Y2O3-Ta2O5-SrO glass (24.6 mol% SrO and 23.7 mol% Ta2O5, balance Y2O3) | ML-DFT-r2SCAN (remark: a learned potential made the glass) | static relative permittivity: 18
ZnO-Al2O3-GeO2-Ga2O3 glass (18.4 mol% GeO2, 10.3 mol% Al2O3 and 4.6 mol% Ga2O3, balance ZnO) | ML-DFT-r2SCAN (remark: a learned potential made the glass) | static relative permittivity: 11
amorphous Ge38Se26Te36 | ML-DFT-r2SCAN (remark: a learned potential made the glass) | static relative permittivity: 19
La2O3-Li2O glass (38 mol% Li2O, balance La2O3) | ML-DFT-r2SCAN (remark: a learned potential made the glass) | static relative permittivity: 22
Nb2O5-SiO2-CaO glass (29.5 mol% SiO2 and 6.6 mol% CaO, balance Nb2O5) | ML-DFT-r2SCAN (remark: a learned potential made the glass) | static relative permittivity: 18
Si0.65C0.35 glass (2.569 g/cc) | ML-DFT-r2SCAN (remark: a learned potential made the glass) | static relative permittivity: 16
amorphous Cu61Zn39 oxide | ML-DFT-r2SCAN (remark: a learned potential made the glass) | static relative permittivity: 13
Ga0.55In0.39Sn0.06O1.53 glass | ML-DFT-r2SCAN (remark: a learned potential made the glass) | static relative permittivity: 14